| Compound | Symmetry | Case | Functional | Remark | Result |
|---|---|---|---|---|---|
| a-Ga0.6Zr0.4O1.7/4H-SiC gate stack | - | - | ML-r2SCAN with hybrid band edges | a learned potential made the glass; this method failed a lab check | electron barrier -0.05 eV |
| Sr2CaSi4B2O14 | I-42m | at 300 K | ML-r2SCAN meta-GGA | - | isotopically pure lattice thermal conductivity 2.16 W/(m K) |
| ZrO2 | P42/nmc | Ti on Zr's site | ML-r2SCAN with HSE06 band edges | further charges may be stable | transition level above valence band (+1/0) 0.98 eV |
| non-crystalline Hf-P-Y-O (cation ratio Hf:P:Y = 69:21:10) | - | - | ML-r2SCAN+rVV10 | a learned potential made the glass | Young's modulus 114 GPa |
| Rb2Pa2PuTe6 | C2/m, monoclinic | - | ML-r2SCAN+rVV10 | - | formation energy -1.26 eV per atom |
| pyroxene-type BiGaO3 | - | (010) surface | ML-r2SCAN+rVV10 | - | ionization potential 4.99 eV |
| TiRu(110) (Pm-3m) on top of ZrO2(111) (P2_1/c) | - | - | ML-r2SCAN+rVV10 with HSE06 band edges | this method failed a lab check | electron barrier 1.10 eV |
| 2L-Tl2Te5 | - | - | ML-r2SCAN+rVV10 | this method failed a lab check | work of separation 0.368 J/m² |